Rough figures, taken from calculations and perturbed at random

Task: estimate the approximate r2SCAN result for C<sub>i</sub> diffusion in GaP (gallium phosphide) (q = +2).
Answer: migration barrier (in all three dimensions) 0.84 eV

Task: estimate the approximate HSE06 result for O-vacancy-assisted migration of O-site S in Ga<sub>2</sub>O<sub>3</sub> (gallium oxide) in C2/m (β-phase, q = 0).
Answer: migration barrier (along [0 1 0]) 3.52 eV

Q: What does approximate r2SCAN give for He<sub>i</sub> diffusion in Au (remark: The final single points moved r2SCAN's barrier by -0.08 eV, so it depends on the k-points, or on which electronic state a run finds)?
A: The migration barrier (in all three dimensions) is 0.02 eV.

Task: estimate the approximate r2SCAN result for O-vacancy-assisted migration of O-site N in GeO<sub>2</sub> in P3<sub>1</sub>21 (α-quartz, q = +1) (remark: r2SCAN's barrier changed by -0.34 eV from the smaller supercell to the larger, so it may not be converged in the cell's size; In r2SCAN a form with the empty site further from the guest, or the host further rearranged, lies up to 1.4 eV below the lowest compact form; The r2SCAN search in 243 sites also met a path whose top is at only about 2.0 eV).
Answer: migration barrier (in all three dimensions) 2.87 eV

Q: What does approximate HSE06 give for Y-vacancy-assisted migration of Y-site Ti in YOF in R-3m (rhombohedral, q = -2) (remark: In r2SCAN the search met a form with two or more host atoms on other elements' sites, 2.3 eV under the path's top; The lowest form's or the saddle's largest moves, in the smaller cell and then in HSE06, add up to over 0.8 Å, so HSE06's value is less sure)?
A: The migration barrier (within the (0 0 1) plane) is 3.55 eV.

Task: estimate the approximate r2SCAN result for Mn<sub>i</sub> diffusion in LiTaO<sub>3</sub> (lithium tantalum oxide) in R3c (rhombohedral, q = +2, unpaired electrons: 5).
Answer: migration barrier (in all three dimensions) 2.55 eV

Q: What does approximate r2SCAN give for Ta<sub>i</sub> diffusion in YF<sub>3</sub> (yttrium fluoride) in Pnma (orthorhombic, q = +2, unpaired electrons: 1)?
A: The migration barrier (along [0 1 0]) is 1.13 eV.

Task: estimate the approximate HSE06 result for Ru migration by the interstitial mechanism in ZnSe in F-43m (zinc-blende, charge +2) (remark: The program warned of excitonic_instability at the lowest form or on the highest hop, so an electronic state may not be the lowest; At the highest saddle the closed shell isn't the lowest electronic state; If the spin changes on the way, to 2 unpaired electrons, the barrier in r2SCAN in the smaller cell could be as low as 1.50 eV; If the spin changes on the way, to 4 unpaired electrons, the barrier in r2SCAN could be as low as 1.34 eV).
Answer: migration barrier (in all three dimensions) 2.53 eV

Q: What does approximate HSE06 give for Ge<sub>i</sub> diffusion in La<sub>2</sub>O<sub>3</sub> (lanthanum oxide) in P-3m1 (hexagonal, q = +4) (remark: The lowest form's or the saddle's largest moves, in the smaller cell and then in HSE06, add up to over 0.8 Å, so HSE06's value is less sure)?
A: The migration barrier (within the (0 0 1) plane) is 1.42 eV.

Task: estimate the approximate r2SCAN result for Zn<sub>i</sub> diffusion in SiC in F-43m (3C, q = +2).
Answer: migration barrier (in all three dimensions) 1.83 eV

Task: estimate the approximate r2SCAN result for Mn migration by the vacancy mechanism in Mo in Im-3m (bcc, on Mo's site, paired with a vacancy of Mo).
Answer: migration barrier (in all three dimensions) 1.22 eV

Q: What does approximate HSE06 give for B<sub>i</sub> diffusion in WSe<sub>2</sub> (tungsten selenide) in P6<sub>3</sub>/mmc (bulk 2H, q = -1)?
A: The migration barrier (within the (0 0 1) plane) is 1.61 eV.

Task: estimate the approximate HSE06 result for W<sub>i</sub> diffusion in In<sub>2</sub>O<sub>3</sub> (indium oxide) in Ia-3 (bixbyite, q = +6) (remark: r2SCAN's barrier changed by -1.14 eV from the smaller supercell to the larger, so it may not be converged in the cell's size; In r2SCAN a form with the displaced host atom further from the guest, or the host further rearranged, lies up to 1.2 eV below the lowest compact form).
Answer: migration barrier (in all three dimensions) 1.82 eV

Q: What does approximate HSE06 give for Ge migration by the vacancy mechanism in Al2O3 in R-3c (corundum, on Al's site, paired with a vacancy of Al, charge -2)?
A: The migration barrier (within the (0 0 1) plane) is 1.85 eV.

Task: estimate the approximate r2SCAN result for P<sub>i</sub> diffusion in Y<sub>3</sub>Al<sub>5</sub>O<sub>12</sub> (yttrium aluminum oxide) in Ia-3d (garnet, q = +5).
Answer: migration barrier (in all three dimensions) 3.02 eV

Task: estimate the approximate HSE06 result for N migration by the interstitial mechanism in ZnTe in F-43m (zinc-blende, charge -1) (remark: The final single points moved r2SCAN's barrier by +0.13 eV, so it depends on the k-points, or on which electronic state a run finds).
Answer: migration barrier (in all three dimensions) 0.4 eV

Q: What does approximate r2SCAN give for O-vacancy-assisted migration of O-site S in LaAlO<sub>3</sub> (lanthanum aluminum oxide) in R-3c (rhombohedral, q = +2)?
A: The migration barrier (in all three dimensions) is 0.74 eV.

Task: estimate the approximate r2SCAN result for Mg<sub>i</sub> diffusion in HfO<sub>2</sub> (hafnium oxide) in Pca2<sub>1</sub> (polar orthorhombic, q = +2).
Answer: migration barrier (along [0 0 1]) 2.41 eV

Task: estimate the approximate HSE06 result for Pd<sub>i</sub> diffusion in Sc<sub>2</sub>O<sub>3</sub> (scandium oxide) in Ia-3 (bixbyite, q = 0).
Answer: migration barrier (in all three dimensions) 0.9 eV

Q: What does approximate r2SCAN give for C<sub>i</sub> diffusion in SiO<sub>2</sub> in P3<sub>2</sub>21 (α-quartz, q = 0) (remark: The r2SCAN search in 72 sites also met a path whose top is at only about 2.5 eV; The lowest form's or the saddle's largest moves, in the smaller cell and then in HSE06, add up to over 0.8 Å, so HSE06's value is less sure)?
A: The migration barrier (in all three dimensions) is 3.38 eV.

Task: estimate the approximate HSE06 result for B<sub>i</sub> diffusion in GaN (gallium nitride) (q = +3).
Answer: migration barrier (within the (0 0 1) plane) 1.1 eV

Q: What does approximate r2SCAN give for Si<sub>i</sub> diffusion in WS<sub>2</sub> (tungsten sulfide) in P6<sub>3</sub>/mmc (bulk 2H, q = +2) (remark: r2SCAN's barrier changed by -0.11 eV from the smaller supercell to the larger, so it may not be converged in the cell's size)?
A: The migration barrier (within the (0 0 1) plane) is 1.6 eV.

Q: What does approximate r2SCAN give for N<sub>i</sub> diffusion in SrTiO<sub>3</sub> (strontium titanium oxide) in I4/mcm (tetragonal, q = -1)?
A: The migration barrier (in all three dimensions) is 0.96 eV.

Task: estimate the approximate r2SCAN result for O-vacancy-assisted migration of O-site S in ZrSiO<sub>4</sub> in I4<sub>1</sub>/amd (zircon-type, q = +2).
Answer: migration barrier (in all three dimensions) 2.85 eV